Crystal; Method; Density [g/cc]
amorphous GeTeSe (atomic ratio Ge:Te:Se = 24:66:10); an ML model of a learned potential; 5.18
amorphous Mg–Si–Sr–O–N (19.1 at.% Mg, 16.9 at.% Si, 8.4 at.% Sr, 44.5 at.% O and 11.1 at.% N); an ML model of a learned potential; 3.22
amorphous GeSiTeSe (atomic ratio Ge:Si:Te:Se = 18:18:23:41); an ML model of a learned potential; 4.01
amorphous As11Ge9S80; an ML model of a learned potential; 2.35
amorphous La–Si–Y–O (28.8 at.% La, 5.4 at.% Si, 4.7 at.% Y and 61.1 at.% O); an ML model of a learned potential; 5.57
amorphous Si–Sr–O (30.6 at.% Si, 4.2 at.% Sr and 65.3 at.% O); an ML model of a learned potential; 2.48
amorphous GeSiAsSeS (atomic ratio Ge:Si:As:Se:S = 31:11:12:35:11); an ML model of a learned potential; 3.99
amorphous AsSbSe (atomic ratio As:Sb:Se = 35:12:53); an ML model of a learned potential; 4.52
amorphous Cd49Ge32Y19 oxide; an ML model of a learned potential; 4.58
amorphous Sb50La50 oxynitride with 14% N; an ML model of a learned potential; 5.50
amorphous GaAsSeS (atomic ratio Ga:As:Se:S = 7:25:14:54); an ML model of a learned potential; 3.19
amorphous Al–Si–O–N (23.1 at.% Al, 16.1 at.% Si, 48.6 at.% O and 12.2 at.% N); an ML model of a learned potential; 2.76